ML-HSE06 with spin–orbit coupling predicts that the interface of InAs₁₋ₓPₓ (x = 0.75) with ZnS₁₋ₓTeₓ (x = 0.625) (substrate: Zn₀.₆₂₅Cd₀.₃₇₅Se(001)) (remark: this method failed a lab check) has an electron barrier from the first layer into the second of 0.76 eV.
ML-HSE06 with spin–orbit coupling predicts that the interface of Si₁₋ₓGeₓ (x = 0.96875) with InₓGa₁₋ₓP (x = 0.5625) (substrate: Ge(001)) (remark: this method failed a lab check) has an electron barrier from the first layer into the second of 0.13 eV.
ML-HSE06 with spin–orbit coupling predicts that the interface of InₓAl₁₋ₓAs (x = 0.4375) with In₀.₂₅Al₀.₇₅As₀.₈₇₅Sb₀.₁₂₅ (substrate: In₀.₁₂₅Al₀.₈₁₂₅Ga₀.₀₆₂₅As₀.₀₆₂₅P₀.₉₃₇₅(001)) (remark: this method failed a lab check) has an electron barrier from the first layer into the second of -0.13 eV.
ML-HSE06 with spin–orbit coupling gives the interface of In₀.₅Ga₀.₅As₀.₈₇₅P₀.₁₂₅ with GaAs (substrate: InP(001)) (remark: this method failed a lab check) an electron barrier from the first layer into the second of 0.15 eV.
ML-HSE06 with spin–orbit coupling predicts that the interface of In₀.₁₂₅Al₀.₅₆₂₅Ga₀.₃₁₂₅N with ZnO (substrate: GaN(101̄0)) (remark: this method failed a lab check) has an electron barrier from the first layer into the second of -0.58 eV.
ML-HSE06 with spin–orbit coupling gives In0.1875Al0.8125Sb/In0.1875Al0.8125As0.1875Sb0.8125 on InAs(001) (remark: this method failed a lab check) an electron barrier from the first layer into the second of 0.02 eV.
ML-HSE06 with spin–orbit coupling predicts that the interface of AlₓGa₁₋ₓN (x = 0.4375) with InₓAl₁₋ₓN (x = 0.0625) (substrate: Al₀.₅Ga₀.₅N(0001)) (remark: this method failed a lab check) has an electron barrier from the first layer into the second of 0.46 eV.
ML-HSE06 with spin–orbit coupling gives the interface of InAs₁₋ₓPₓ (x = 0.375) with In₀.₄₃₇₅Al₀.₅Ga₀.₀₆₂₅As (substrate: InP(001)) (remark: this method failed a lab check) an electron barrier from the first layer into the second of 0.51 eV.
ML-HSE06 with spin–orbit coupling predicts that the interface of In₀.₅₆₂₅Al₀.₄₃₇₅As₀.₉₃₇₅Sb₀.₀₆₂₅ with AlSb (substrate: InP(110)) (remark: this method failed a lab check) has an electron barrier from the first layer into the second of 0.34 eV.
ML-HSE06 with spin–orbit coupling gives ZnS0.8125Te0.1875/ZnS0.5Se0.5 on ZnSe(001) (remark: this method failed a lab check) an electron barrier from the first layer into the second of 0.00 eV.
ML-HSE06 with spin–orbit coupling predicts that the interface of In₀.₆₈₇₅Al₀.₂₅Ga₀.₀₆₂₅P with AlₓGa₁₋ₓAs (x = 0.1875) (substrate: InP(001)) (remark: this method failed a lab check) has an electron barrier from the first layer into the second of -0.26 eV.
ML-HSE06 with spin–orbit coupling predicts that the interface of Si₁₋ₓGeₓ (x = 0.375) with Si₁₋ₓGeₓ (x = 0.34375) (substrate: Si₀.₆₅₆₂₅Ge₀.₃₄₃₇₅(001)) (remark: this method failed a lab check) has an electron barrier from the first layer into the second of -0.02 eV.
ML-HSE06 with spin–orbit coupling predicts that Hg0.5625Cd0.4375Te/CdSe0.375Te0.625 on InAs(110) (remark: this method failed a lab check) has an electron barrier from the first layer into the second of 0.27 eV.
ML-HSE06 with spin–orbit coupling predicts that the interface of In₀.₁₈₇₅Al₀.₆₈₇₅Ga₀.₁₂₅N with In₀.₂₅Al₀.₅Ga₀.₂₅N (substrate: AlN(0001)) (remark: this method failed a lab check) has an electron barrier from the first layer into the second of -0.39 eV.
ML-HSE06 with spin–orbit coupling predicts that the interface of InₓGa₁₋ₓAs (x = 0.125) with InₓGa₁₋ₓP (x = 0.375) (substrate: In₀.₄₃₇₅Ga₀.₅₆₂₅As(001)) (remark: this method failed a lab check) has an electron barrier from the first layer into the second of 0.41 eV.
ML-HSE06 with spin–orbit coupling gives the interface of InₓAl₁₋ₓP (x = 0.5) with AlₓGa₁₋ₓAs (x = 0.875) (substrate: Ge(110)) (remark: this method failed a lab check) an electron barrier from the first layer into the second of 0.06 eV.
ML-HSE06 with spin–orbit coupling predicts that the interface of InₓGa₁₋ₓAs (x = 0.4375) with In₀.₅Al₀.₄₃₇₅Ga₀.₀₆₂₅As₀.₈₇₅Sb₀.₁₂₅ (substrate: GaAs(001)) (remark: this method failed a lab check) has an electron barrier from the first layer into the second of 0.36 eV.
ML-HSE06 with spin–orbit coupling gives Al0.3125Ga0.6875As/Al0.5Ga0.5As on GaAs(001) (remark: this method failed a lab check) an electron barrier from the first layer into the second of 0.12 eV.
ML-HSE06 with spin–orbit coupling gives the interface of Zn₀.₈₇₅Cd₀.₀₆₂₅Mg₀.₀₆₂₅Se with ZnS₀.₆₂₅Se₀.₀₆₂₅Te₀.₃₁₂₅ (substrate: GaAs(001)) (remark: this method failed a lab check) an electron barrier from the first layer into the second of 0.18 eV.
ML-HSE06 with spin–orbit coupling predicts that the interface of InₓGa₁₋ₓAs (x = 0.125) with InₓAl₁₋ₓAs (x = 0.4375) (substrate: AlAs(001)) (remark: this method failed a lab check) has an electron barrier from the first layer into the second of 0.35 eV.
ML-HSE06 with spin–orbit coupling gives the interface of Al₀.₀₆₂₅Ga₀.₉₃₇₅As₀.₅P₀.₃₇₅Sb₀.₁₂₅ with HgₓZn₁₋ₓS (x = 0.5) (substrate: GaAs(001)) (remark: this method failed a lab check) an electron barrier from the first layer into the second of -0.95 eV.
ML-HSE06 with spin–orbit coupling predicts that the interface of GaAs₁₋ₓSbₓ (x = 0.6875) with InₓGa₁₋ₓAs (x = 0.5625) (substrate: GaAs₀.₆₈₇₅Sb₀.₃₁₂₅(110)) (remark: this method failed a lab check) has an electron barrier from the first layer into the second of -0.55 eV.
ML-HSE06 with spin–orbit coupling gives the interface of AlₓGa₁₋ₓSb (x = 0.875) with In₀.₃₇₅Al₀.₆₂₅As₀.₈₁₂₅Sb₀.₁₈₇₅ (substrate: InAs(001)) (remark: this method failed a lab check) an electron barrier from the first layer into the second of -0.59 eV.
ML-HSE06 with spin–orbit coupling predicts that the interface of InAs with Al₀.₀₆₂₅Ga₀.₉₃₇₅As₀.₃₁₂₅Sb₀.₆₈₇₅ (substrate: GaAs₀.₇₅P₀.₂₅(001)) (remark: this method failed a lab check) has an electron barrier from the first layer into the second of 0.73 eV.
ML-HSE06 with spin–orbit coupling gives the interface of AlP with Ge (substrate: GaSb(001)) (remark: this method failed a lab check) an electron barrier from the first layer into the second of -0.17 eV.
ML-HSE06 with spin–orbit coupling predicts that the interface of GaSb with InₓAl₁₋ₓAs (x = 0.4375) (substrate: GaAs(110)) (remark: this method failed a lab check) has an electron barrier from the first layer into the second of 0.13 eV.
ML-HSE06 with spin–orbit coupling gives the interface of AlₓGa₁₋ₓAs (x = 0.3125) with GaAs₁₋ₓPₓ (x = 0.5) (substrate: GaP(110)) (remark: this method failed a lab check) an electron barrier from the first layer into the second of 0.19 eV.
ML-HSE06 with spin–orbit coupling gives the interface of In₀.₁₈₇₅Ga₀.₈₁₂₅As₀.₆₂₅Sb₀.₃₇₅ with Al₀.₇₅Ga₀.₂₅As₀.₃₇₅Sb₀.₆₂₅ (substrate: In₀.₇₅Al₀.₂₅As(001)) (remark: this method failed a lab check) an electron barrier from the first layer into the second of 0.82 eV.
ML-HSE06 with spin–orbit coupling predicts that the interface of In₀.₅Al₀.₃₁₂₅Ga₀.₁₈₇₅As with ZnTe (substrate: InAs(001)) (remark: this method failed a lab check) has an electron barrier from the first layer into the second of 1.15 eV.
ML-HSE06 with spin–orbit coupling predicts that the interface of InP with Al₀.₆₈₇₅Ga₀.₃₁₂₅As₀.₂₅Sb₀.₇₅ (substrate: Zn₀.₈₇₅Cd₀.₁₂₅Se(001)) (remark: this method failed a lab check) has an electron barrier from the first layer into the second of 0.38 eV.
ML-HSE06 with spin–orbit coupling gives the interface of InₓGa₁₋ₓP (x = 0.5) with AlₓGa₁₋ₓAs (x = 0.1875) (substrate: GaAs(001)) (remark: this method failed a lab check) an electron barrier from the first layer into the second of -0.04 eV.
ML-HSE06 with spin–orbit coupling gives the interface of InAs with In₀.₅Al₀.₅As₀.₅Sb₀.₅ (substrate: GaSb(001)) (remark: this method failed a lab check) an electron barrier from the first layer into the second of 0.89 eV.